Crystal	Symmetry	Theory	Remark	Result
ZrBi₂O₅	P1	ML-r²SCAN+rVV10	-	CBM effective mass 0.6 m_0
Fe(110) on top of KCl(001)	-	ML-r²SCAN+rVV10 with HSE06 band edges	-	electron Schottky barrier 2.3 eV
Zr2Ni3As3	Pnma	ML-r2SCAN meta-GGA	-	predicted electronic band gap 0.0 eV
Ag2MoSe4	P-42m	ML-HSE06 hybrid DFT	-	optical permittivity ε_opt 6.1
RuCu₂O₆	P1	ML-r²SCAN+U	-	B_0 69 GPa
β-Al0.25In0.5Ga1.25O3/β-Al0.75Ga1.25O3 on β-AlIn0.5Ga0.5O3(001)	-	an ML model of a dielectric-dependent hybrid+SOC	this method failed a lab check	VBO (β-Al₀.₂₅In₀.₅Ga₁.₂₅O₃ relative to β-Al₀.₇₅Ga₁.₂₅O₃) 0.2 eV
In2Al3Sb5	I-4m2	ML-HSE06 hybrid DFT	-	predicted electronic band gap 1.4 eV
Sr10Be2Fe3Mo5O30	P-1	ML-r²SCAN+U	-	CBM effective mass 2.5 m_0